1. amorphous silicon aluminum oxynitride (Al/(Si+Al) = 0.2, N/(N+O) = 0.37): an ML model of a learned potential density 2.67 g cm⁻³
2. W2MoCr [P4/mmm]: ML-r2SCAN meta-GGA (remark: without LO-TO splitting) top zone-centre optical mode 296 1/cm
3. BiInO₃ [R3̄]: ML-r2SCAN meta-GGA average electron effective mass 0.87 m_0
4. Li₂MgSiTe₄ (001) [P4/nmm]: ML-r²SCAN+rVV10 E_surf 0.28 J/m²